Machine-learning estimates, not calculations

estimated HSE06 predicts that a nearest-neighbor pair of a Ni_i interstitial and iron at an aluminum site in wurtzite AlN in P63mc has a binding energy (positive if they attract) (Fe_Al(0) + Ni_i(+1) → Fe_Al–Ni_i(+1)) of 0.53 eV.

estimated HSE06 gives Zr occupying one Al site next to Mo substituting for Al in α-Al2O3 (remark: shallow levels aren't counted) a E(0/-1) − E_VBM of 6.12 eV.

surrogate HSE06 predicts that gallium replacing a carbon atom next to an iron interstitial in 3C-SiC has a binding energy (positive if they attract) (Ga_C(+1) + Fe_i(+2) → Ga_C–Fe_i(+3)) of 0.92 eV.

ML-estimated HSE06 gives the As_N-Fe_i complex in wurtzite GaN (remark: shallow levels aren't counted) a ε(+3/+2) above the valence band maximum of 0.18 eV.

ML-HSE06 predicts that one Nb atom in place of a host Hf atom and W substituting for Hf side by side in polar orthorhombic HfO2 has a binding energy associated with Nb_Hf(-1) + W_Hf(-3) → Nb_Hf–W_Hf(-4) of 0.01 eV.

estimated HSE06 predicts that interstitial O beside B in place of one Zr atom in HfZrO4 in Pc (an ordered alloy) has a pair binding energy for a Fermi level at the host's own trapped hole's level of 1.06 eV.

ML-predicted HSE06 gives a nearest-neighbor pair of a Re_W substitution and gallium substituting for tungsten in tungstenite (WS2) in P63/mmc a binding energy (positive if they attract) (Fermi level at mid-gap) of 1.09 eV.

estimated HSE06 predicts that a nearest-neighbor pair of Si in place of one Zr atom and a Na atom occupying a Zr site in monoclinic ZrO2 (remark: shallow levels aren't counted) has a E(+1/0) − E_VBM of 0.73 eV.